| Formula | Symmetry | System | Method | Result |
|---|---|---|---|---|
| Y2Al17 | R-3m | (01-11) surface | ML-DFT (r2SCAN) | surface energy 0.92 J/m² |
| amorphous Sb12Ge6Se54Te28 | - | - | an ML model of a learned potential | density 4.97 g/cm³ |